{"formula": "a-Y₂₀.₈B₁₉.₂O₆₀", "xc": "ML-r2SCAN+rVV10", "remark": "a learned potential made the glass", "Young's modulus [GPa]": 93}
{"formula": "MgNb₇Si₇AsO₃₂", "sg": "P1", "xc": "ML-r2SCAN+U", "bulk modulus [GPa]": 141}